Machine-learning estimates, not calculations

| formula | method | remark | result |
|---|---|---|---|
| hexagonal Zr(10-10)/orthorhombic Ag2GeS3(100) interface | ML-predicted r2SCAN+rVV10 | this method failed a lab check: work of separation | work of separation (WoS) 2.84 J/m^2 |
| C15 LuIr2(110)/trigonal Mg3Nb6O11(11-20) interface | ML-predicted r2SCAN+rVV10 | this method failed a lab check: work of separation | work of separation (WoS) 2.58 J/m^2 |
| Pd(001) on TiB(101) (FeB structure) | ML-predicted r2SCAN+rVV10 | this method has passed no lab check, and failed one on pairs that react | interfacial cleavage energy 4.51 J/m^2 |
| P4/mmm MnAl(201) on Fm-3m CoSi2(110) | ML-predicted r2SCAN+rVV10 | - | work of separation (WoS) 3.65 J/m^2 |
| orthorhombic Au2O3(110)/cubic GaP(110) interface | ML-predicted r2SCAN+rVV10 | - | work of separation (WoS) 3.15 J/m^2 |
| orthorhombic FeB(001)/tetragonal Ti2N(210) interface | ML-predicted r2SCAN+rVV10 | - | work of separation (WoS) 4.65 J/m^2 |
| bcc Na(100)/cubic ScAl3(110) interface | ML-predicted r2SCAN+rVV10 | - | work of separation (WoS) 0.89 J/m^2 |
| hexagonal Mg(0001)/trigonal CaO2H2(0001) interface | ML-predicted r2SCAN+rVV10 | this method failed a lab check: work of separation | work of separation (WoS) 0.25 J/m^2 |
| rhombohedral Ti5Al2C3(0001)/hexagonal Ru(0001) interface | ML-predicted r2SCAN+rVV10 | - | work of separation (WoS) 5.45 J/m^2 |
| rhombohedral NiS(11-20)/D0a TaNi3(001) interface | ML-predicted r2SCAN+rVV10 | - | work of separation (WoS) 2.72 J/m^2 |
| RuAl(110) bonded to Mo-terminated SrMoO3(001) | ML-predicted r2SCAN+rVV10 | this method has passed no lab check, and failed one on pairs that react | interfacial cleavage energy 2.57 J/m^2 |
| tetragonal CrO2(100)/hexagonal Ru(0001) interface | ML-predicted r2SCAN+rVV10 | - | work of separation (WoS) 2.02 J/m^2 |
| CaCu5-type YCo5(0001)/hexagonal WS2(0001) interface | ML-predicted r2SCAN+rVV10 | this method failed a lab check: work of separation | work of separation (WoS) 1.51 J/m^2 |
| rutile RuO2(100)/α-SnWO4(010) interface | ML-predicted r2SCAN+rVV10 | this method failed a lab check: work of separation | work of separation (WoS) 0.45 J/m^2 |
| hexagonal Hf2S(0001)/tetragonal Sn(110) interface | ML-predicted r2SCAN+rVV10 | - | work of separation (WoS) 3 J/m^2 |
| cubic NiAl(110)/tetragonal V5Si3(110) interface | ML-predicted r2SCAN+rVV10 | - | work of separation (WoS) 3.78 J/m^2 |
| Pm-3m CoGa(111) on Pm-3m Ti3InN(111) | ML-predicted r2SCAN+rVV10 | - | work of separation (WoS) 4.41 J/m^2 |
| TiAl(101) bonded to ZrC(001) | ML-predicted r2SCAN+rVV10 | this method has passed no lab check, and failed one on pairs that react | interfacial cleavage energy 2.51 J/m^2 |
| F-43m BN(111)A on R-3c CaCO3(0001) | ML-predicted r2SCAN+rVV10 | - | work of separation (WoS) 1.64 J/m^2 |
| hexagonal Ta4AlC3(0001)/cubic Si(100) interface | ML-predicted r2SCAN+rVV10 | this method failed a lab check: work of separation | work of separation (WoS) 3.86 J/m^2 |
| R-3c IrF3(01-12) on P3121 AlPO4(10-10) | ML-predicted r2SCAN+rVV10 | - | work of separation (WoS) 1.57 J/m^2 |
| cubic InP(110)/monoclinic MgWO4(110) interface | ML-predicted r2SCAN+rVV10 | - | work of separation (WoS) 0.45 J/m^2 |
| rhombohedral ScCl3(0001)/trigonal ZrS2(0001) interface | ML-predicted r2SCAN+rVV10 | - | work of separation (WoS) 0.24 J/m^2 |
| cubic ZrB12(111)/hexagonal BN(0001) interface | ML-predicted r2SCAN+rVV10 | this method failed a lab check: work of separation | work of separation (WoS) 0.41 J/m^2 |